Surrogate-model predictions

When a complex of a nitrogen vacancy and an interstitial lithium atom in GaN (gallium nitride) is calculated with ML-HSE06, the complex binding energy (positive means attraction) for V_N[-] + Liᵢ[+] → (V_N-Liᵢ)[0] is 1.29 eV.
When a complex of sodium at the aluminum position and strontium at the aluminum position in theta-Al₂O₃ is calculated with estimated HSE06, the complex binding energy (positive means attraction) for neutral defects is 1.36 eV.
We ran ML-HSE06 on interstitial Cu next to interstitial Fe in monoclinic HfO2 (space group P21/c) and found that its complex binding energy (positive means attraction) for Fermi level at the host's own trapped hole's level is -2.09 eV.
We ran estimated HSE06 on Zn on Ga's site next to interstitial O in InGaZnO4 (space group P2/m) (an ordered alloy) and found that its complex binding energy (positive means attraction) for Fermi energy at the conduction band edge is -0.33 eV.